Surrogate-model predictions

Crystal; Space group; Case; Theory; Result
CaF2; No. 225; Be_i-Ca_i associate; estimated HSE06; binding energy (positive if they attract) (Be_i(0) + Ca_i(0) → Be_i–Ca_i(0)) 0.43 eV
polar orthorhombic HfO2; No. 29; W_Hf-Na_i associate; surrogate HSE06; binding energy (positive if they attract) (W_Hf(0) + Na_i(+1) → W_Hf–Na_i(+1)) 0.19 eV
4H-SiC; No. 186; Al_C-Fe_i associate; estimated HSE06; binding energy (positive if they attract) (Fermi level at the conduction band's bottom) 0.38 eV
diamond cubic Si; -; Mn_i-N_i associate; estimated HSE06; binding energy (positive if they attract) (Fermi level at mid-gap) 2.12 eV
2H-WSe2; P63/mmc; vacancy of W next to interstitial Co; ML-HSE06; binding energy (positive if they attract) (v_W(-2) + Co_i(+1) → v_W–Co_i(-1)) 1.5 eV
rhombohedral LaAlO3; No. 167; Ca_Al-Sc_Al associate; surrogate HSE06; binding energy (positive if they attract) (Ca_Al(-1) + Sc_Al(0) → Ca_Al–Sc_Al(-1)) 0 eV
Si2N2O; Cmc21; Mo on Si's site next to Re on Si's site; ML-predicted HSE06; binding energy (positive if they attract) (Mo_Si(-2) + Re_Si(-1) → Mo_Si–Re_Si(-3)) -0.14 eV
ordered Hf0.5Zr0.5O2; No. 7; La_Zr-Na_Hf associate, ordered alloy structure; surrogate HSE06; binding energy (positive if they attract) (La_Zr(0) + Na_Hf(0) → La_Zr–Na_Hf(0)) 0.94 eV
wurtzite AlN; -; As_Al-Va_Al associate; ML-HSE06; binding energy (positive if they attract) (As_Al(+2) + v_Al(-2) → As_Al–v_Al(0)) 2.72 eV
zinc blende InP; -; F_P-Nb_In associate; surrogate HSE06; binding energy (positive if they attract) (Fermi level at the conduction band's bottom) 0.86 eV
diamond (C); -; F_i-O_i associate; estimated HSE06; binding energy (positive if they attract) (F_i(-1) + O_i(0) → F_i–O_i(-1)) 1.19 eV
quartz (SiO2); No. 154; Al_Si-O_i associate; ML-predicted HSE06; binding energy (positive if they attract) (between neutral defects) 1.67 eV